README: all listed values are machine-learned estimates of what the stated method would give and should not be cited as calculations or measurements. Some random noise has been added.

Here the relaxed separation work (lower of the values for leaving the impurity on the film or on the substrate) for the Na(110)/N-terminated ε-TaN-type TaN(11-21) stack with 2.9 atoms/nm² of magnesium between the layers (remark: this method has passed no lab check, and failed one on pairs that react) is given by ML-estimated r2SCAN+rVV10 as 0.8 J/m².
The predicted relaxed separation work (lower of the values for leaving the impurity on the film or on the substrate) for the In(101)/VSi-terminated V3Si(001) interface with silicon at a coverage of 0.42 ML (remark: not checked against measurements), using ML-estimated DFT (r2SCAN), is about 1.3 J/m².
If you need the relaxed separation work (lower of the values for leaving the impurity on the film or on the substrate) for a film of Nb(110) on Ru-terminated RuSi(111) with 1 ML of chlorine at the interface (remark: not checked against measurements), ML-estimated DFT (r2SCAN) gives 0.3 J/m².
The entry for the interface between Co(0001) and Sn-terminated SrSnO3(010) containing 0.65 ML of zirconium (remark: this method failed a lab check: a work of adhesion's change between two substrates) records the ML-estimated r2SCAN+rVV10 film-substrate work of separation (including relaxation, with the impurity remaining on the surface where it is more stable) as 4.6 J/m².
Modelling the Ni(111)/SrMoO4(001) boundary decorated with hydrogen at a dose of 9.5e14 cm^-2 (remark: this method failed a lab check: a work of adhesion's change between two substrates) with ML-estimated r2SCAN+rVV10, one finds that the interfacial work of separation is about 0.4 J/m².
Q: What is the ML-estimated r2SCAN+rVV10 relaxed interfacial work of separation for TiAl(101) on Pd-terminated PdCoO2(0001) with 0.30 ML of carbon where the two meet (remark: this method has passed no lab check, and failed one on pairs that react)? A: about 5.0 J/m².
If ML-estimated r2SCAN+rVV10 is used for CuAu(101) bonded to Ta2Si(112) with fluorine at 0.75 monolayer coverage in between (remark: this method has passed no lab check, and failed one on pairs that react), the resulting relaxed interfacial work of separation is 0.5 J/m².
For a layer of Pd(111) on a substrate of Mo2C(101) with an amount of magnesium equivalent to 0.86 ML sandwiched between them (remark: this method has passed no lab check, and failed one on pairs that react), the work of separation after relaxation at the ML-estimated r2SCAN+rVV10 level of theory is 3.3 J/m².
If you need the film-substrate work of separation (including relaxation, with the impurity remaining on the surface where it is more stable) for the Rh(001)/ZnGa2O4(001) boundary decorated with an amount of hydrogen equivalent to 0.40 ML (remark: this method failed a lab check: a work of adhesion's change between two substrates), ML-estimated r2SCAN+rVV10 gives 1.4 J/m².
For reference, the ML-estimated DFT (r2SCAN) relaxed work of separation (impurity left on the energetically preferred surface) for the Zn(0001)-on-Ta2C(01-12) interface carrying chlorine at an areal density of 5.5 nm^-2 (remark: not checked against measurements) is 0.4 J/m².
